# Neural-network predictions for known or invented materials

ML-r2SCAN meta-GGA predicts that MgSr₄Zr [P4/mmm, No. 123] has an ε″(633 nm) of 9.2.

ML-r2SCAN meta-GGA gives Co₃Cu₂F₁₆In [P2₁/c, No. 14] an energy of zero-point lattice vibrations of 52.5 meV per atom.

ML-r2SCAN+rVV10 with HSE06 band edges predicts that Fd3̄m MgAl₂O₄(111) grown on Fm3̄m CaO(100) has a ΔEc (MgAl₂O₄ relative to CaO) of 1.05 eV.

ML-r2SCAN+U gives Br₄CeTl [Pnma, No. 62] a vibrational free energy at 600 K of -271 meV per atom.

ML-r2SCAN meta-GGA predicts that Ca₂Ir₄Sn₃ [Cmce, No. 64] has a solar absorptance of an opaque sample of 41.0 %.

ML-r2SCAN+rVV10 shifted to the HSE06 gap gives Ag₂CdSe₂SiTe₂ [C2, No. 5] a refractive index at 589 nm for light polarized along c of 3.19.

ML-r2SCAN meta-GGA gives Ca₃Ge₂In₃Pt [P6̄2m, No. 189] a ħω_p (intraband, unscreened) of 3.18 eV.

ML-r2SCAN meta-GGA predicts that KO₂Rb [Pmma, No. 51] has a density ρ of 3.25 g/cc.